Predictions of a model fitted to DFT for real and hypothetical materials (not calculations).

When TiNiSn2F10 in No. 148 is calculated with ML-HSE06, the sub-bandgap reflectance is 0.065.
When Sr2Ni7F18 in No. 2 is calculated with ML-r2SCAN+U and HSE06, the sub-bandgap reflectance is 0.046.
We ran ML-r2SCAN on ScSbS4 in No. 74 and found that its sub-bandgap reflectance is 0.23.
We ran ML-HSE06 on U4Si3O16 in No. 164 and found that its sub-bandgap reflectance is 0.10.
We ran ML-r2SCAN and HSE06 on PuSeF in No. 129 and found that its sub-bandgap reflectance is 0.19.
When Zn2Ti3O8 in No. 186 is calculated with ML-r2SCAN+U and PBEsol+U, the sub-bandgap reflectance is 0.17.
We ran ML-HSE06 on K4MgNi3SnF16 in No. 149 and found that its sub-bandgap reflectance is 0.031.
When N24H20AlNa in No. 121 is calculated with ML-HSE06, the sub-bandgap reflectance is 0.047.
We ran ML-HSE06 on KLiZn2O3 in No. 5 and found that its sub-bandgap reflectance is 0.08.
When Cr2SnSe3F2 in No. 9 is calculated with ML-HSE06, the sub-bandgap reflectance is 0.22.
We ran ML-HSE06 on Ba3Lu2Ti3TeO15 in No. 11 and found that its sub-bandgap reflectance is 0.11.
We ran ML-HSE06 on NaC3H10P2O7N·H2O in P-1 and found that its sub-bandgap reflectance is 0.046.